{"compound": "VS2–single-layer WSe2 interface", "method": "ML-r2SCAN+rVV10", "unrelaxed work of adhesion [J/m^2]": 0.35}
{"compound": "Ca2Pb3S8", "space_group": "R-3m", "method": "ML-r2SCAN and r2SCAN+rVV10", "optical permittivity ε_opt": 7.23}